{"formula": "Ta4GeC3", "sg": "P63/mmc", "case": "(10-11) surface", "xc": "ML-PBEsol", "surface energy per unit area [J m-2]": 2.4}
{"formula": "MgScZn2 (111) surface", "sg": "Fm-3m", "xc": "ML-r2SCAN", "surface energy per unit area [J m-2]": 1.4}
{"formula": "As3Ca3Ir2 (001) surface", "sg": "Cmcm", "xc": "ML-r2SCAN", "surface energy per unit area [J m-2]": 0.8}
{"formula": "SnY2 (001) surface", "sg": "Pnma", "xc": "ML-r2SCAN", "surface energy per unit area [J m-2]": 1.1}